ML-r²SCAN gives Ta<sub>4</sub>Nb<sub>7</sub>FeAu in P-1 an ε<sub>2</sub>^inter(0.75 eV) of 90.

ML-r²SCAN predicts that Hf<sub>2</sub>AgGe in Amm2 has an ε<sub>2</sub>^inter(0.75 eV) of 33.1.